These calculated values have been blurred a little, so none is exact

{"formula": "m-HfO2", "case": "(Lu_Hf–Sc_Hf) defect complex", "xc": "approximate DFT-HSE06", "binding energy E_b (neutral pair from neutral constituents, > 0 is attractive) [eV]": 0.51}